Estimates, from a fitted model

Columns: ML-estimated fusion temperature [K]; ML-estimated formation enthalpy [eV/at.]; ML-estimated Debye temperature θ_D [K]
SnAg3Tl2F9: 723, -1.9, 178
GdNa3F6: 1151, -3.6, 361
CeSi3: 1719, -0.54, 413
Na2O5: 567, -0.77, 332
Ho26Si9Ru8: 1559, -0.69, 235
CrCl4: 456, -1.1, 188
RbDyZnSe3: 1451, -1.6, 190
MgZr2: 1448, -0.05, 325
SbI3O: 494, -0.52, 118
LaIn2 [Imma]: 1509, -0.58, 215
BiI3Cl8: 422, -0.50, 119
Pt4B5: 1443, -0.13, 304
Ga10Zr7: 1680, -0.68, 367
NbSe: 1978, -0.78, 354
FeK5O4: 1127, -1.6, 285
ReBa2KN4: 1554, -0.9, 240